non-crystalline Ge35As25Sb11Se29 by ML-r²SCAN+rVV10 (remark: a learned potential made the glass) → density 5.01 g/cm³
amorphous Si73Ti18Y9 oxynitride with 37% N by ML-HSE06 hybrid DFT (remark: a learned potential made the glass) → predicted gap with tail states 3.16 eV
RhSi/diamond (110) Schottky contact by ML-r2SCAN meta-GGA → interface energy 4.16 J/m²
orthorhombic LiZn5F12 (lithium zinc fluoride) in Cmmm, orthorhombic by ML-r2SCAN meta-GGA → predicted band gap 0.00 eV
Ge2SiO6 in Pnma by ML-r²SCAN+rVV10 → formation energy -2.18 eV/atom
hexagonal V3SiC2 in P6_3/mmc, hexagonal by ML-r2SCAN meta-GGA → plasma frequency 4.08 eV
hexagonal intermetallic Ta4Sc3 in P6/mmm, hexagonal, neutral Sc-site vacancy, Sc-rich by ML-r2SCAN meta-GGA → formation energy 2.44 eV
cubic Li6Zn13O16 (lithium zinc oxide) in P-43n, cubic by ML-r2SCAN meta-GGA → electronic permittivity by r2SCAN 3.92
β-PbF2 (110)/hexagonal PbI2 (0001) [4H polytype] by ML-r²SCAN+rVV10 with HSE06 band edges → valence offset (film less substrate) -0.53 eV
Sn in Mo at 500 K by ML-r2SCAN meta-GGA → free energy of segregation to grain boundaries -0.94 eV
orthorhombic barium disilicate(201) surface in Pbam, orthorhombic by ML-r2SCAN meta-GGA → ionization potential 5.85 eV
orthorhombic TcP3 (100)/cubic SrTiO3 (100) junction by ML-r²SCAN+rVV10 (remark: this method failed a lab check) → work of separation 1.05 J/m²